Estimates, from a fitted model

# ML-estimated H_V [GPa]
Ag3Ti is 1.55
LuZr2O is 5.4
NiAu2 is 2.06
ZrNbTa is 3.24
TiAl2Ag is 3.85
Zn1.15Ga1.85S4 is 3.75
Er2SiIr6 is 9.1
RbInSb4 is 1.62